Properties predicted by machine learning (not first-principles results)

ML-HSE run on RbBr3 [Pnma, orthorhombic] finished: predicted smallest direct gap = 3.27 eV
ML-HSE run on Cs2Mo2O7 [P21/c] finished: predicted smallest direct gap = 4.87 eV
ML-HSE run on Ca3In(LaO3)3 [R-3] finished: predicted smallest direct gap = 5.13 eV
ML-HSE run on CoCl2F [Immm, orthorhombic] finished: predicted smallest direct gap = 2.63 eV
ML-r²SCAN+U run on Sn3VO5 [C2/m] finished: predicted smallest direct gap = 1.11 eV
ML-r²SCAN run on Na4CaP3H12Pd4 [P2_1/c, monoclinic] finished: predicted smallest direct gap = 0.87 eV
ML-HSE run on Na3Ba2SbO6 [I-42m] finished: predicted smallest direct gap = 4.16 eV
ML-r²SCAN+U run on CoMn2O10P2 [P2_1/c, monoclinic] finished: predicted smallest direct gap = 1.22 eV
ML-HSEsol run on K2CuBiSe4 [Fddd] finished: predicted smallest direct gap = 1.15 eV
ML-r²SCAN+U+rVV10 run on MnLiNaI4 [I-4, tetragonal] finished: predicted smallest direct gap = 3.78 eV
ML-r²SCAN+rVV10 run on C10H10FZr3O2S [P-1, triclinic] finished: predicted smallest direct gap = 1.89 eV
ML-HSE run on K2OsO2Br4 [P-1] finished: predicted smallest direct gap = 2.90 eV
ML-HSE run on SbCrF5 [C2/c, monoclinic] finished: predicted smallest direct gap = 3.36 eV
ML-r²SCAN+U run on ULiF6 [Fm-3m, cubic] finished: predicted smallest direct gap = 2.73 eV
ML-HSE run on Al5Cu3As2Te6 [I-43m, cubic] finished: predicted smallest direct gap = 1.75 eV
ML-HSE run on Ag3SbS4 [I-42m, tetragonal] finished: predicted smallest direct gap = 1.13 eV
ML-HSE run on ZnCaS2 [Pmc2_1, orthorhombic] finished: predicted smallest direct gap = 3.38 eV
ML-r²SCAN run on TlHfF5 [C2/c] finished: predicted smallest direct gap = 5.44 eV
ML-r²SCAN run on CuSc3Cs2F14 [P-1, triclinic] finished: predicted smallest direct gap = 1.54 eV
ML-HSE run on OsS2Br12 [C2/m, monoclinic] finished: predicted smallest direct gap = 1.43 eV
ML-GW (G0W0@r²SCAN) run on Ga2Sr2O5 [C2/m, monoclinic] finished: predicted smallest direct gap = 5.25 eV
ML-r²SCAN run on Mn3Sr3C4O8 [C2/c, monoclinic] finished: predicted smallest direct gap = 2.08 eV
ML-r²SCAN+rVV10 run on C6H5IN2O2 [Pna21] finished: predicted smallest direct gap = 1.93 eV
ML-HSE run on NbAlBr8 [Cmcm, orthorhombic] finished: predicted smallest direct gap = 2.45 eV